Na(110)/C-terminated W2C(110) (ζ-Fe2N type) interface; ML-r2SCAN+rVV10 (remark: this method failed a lab check); interfacial cleavage energy: 1.50 J/m²
TiN(001)/B-terminated MgB2(0001) (aluminium diboride type) interface; ML-r2SCAN+rVV10 (remark: this method failed a lab check); interfacial cleavage energy: 2.97 J/m²
Cu(001)/TiSi(210) (FeB type) interface; ML-r2SCAN+rVV10 (remark: this method failed a lab check); interfacial cleavage energy: 3.04 J/m²
AgMg(110)/PbWO4(101) (scheelite type) interface; ML-r2SCAN+rVV10 (remark: this method failed a lab check); interfacial cleavage energy: 0.69 J/m²
Co(0001)/Ga2O3(11−20) (corundum structure) interface; ML-r2SCAN+rVV10 (remark: this method failed a lab check); interfacial cleavage energy: 1.74 J/m²
Pt(111) on YB2(10−11) (aluminium diboride structure); ML-r2SCAN+rVV10 (remark: this method failed a lab check); interfacial cleavage energy: 4.19 J/m²
CuPd(110)/Al-terminated LiAlO2(101) (γ-LiAlO2 type) interface; ML-r2SCAN+rVV10 (remark: this method failed a lab check); interfacial cleavage energy: 1.41 J/m²
Mo(110)/PbO(001) (litharge type) interface; ML-r2SCAN+rVV10 (remark: this method failed a lab check); interfacial cleavage energy: 1.04 J/m²
Pd(111)/VSi-terminated V3Si(001) (A15 type) interface; ML-r2SCAN+rVV10 (remark: this method failed a lab check); interfacial cleavage energy: 4.84 J/m²
RuAl(110)/AlF3(10−10) (rhombohedral trifluoride type) interface; ML-r2SCAN+rVV10 (remark: this method failed a lab check); interfacial cleavage energy: 0.30 J/m²
Fe(110)/ZrSi(210) (FeB type) interface; ML-r2SCAN+rVV10 (remark: this method failed a lab check); interfacial cleavage energy: 3.61 J/m²
Ca(001) on Mo2C(111) (ζ-Fe2N structure); ML-r2SCAN+rVV10 (remark: this method failed a lab check); interfacial cleavage energy: 2.21 J/m²